Neural-network predictions for known or invented materials.

| Formula | Symmetry | Method | Average speed of sound [km s⁻¹] |
|---|---|---|---|
| SNb3Sn7 | R-3c | ML-DFT (r2SCAN) | 2.85 |
| C3CuLa8Si6 | P2/m, no. 10 | ML-DFT (r2SCAN) | 3.06 |
| Ni2IrPbSi2 | P4mm | ML-DFT (r2SCAN) | 2.35 |
| Au2NaPt2Sn2 | C2/m, no. 12 | ML-DFT (r2SCAN) | 1.57 |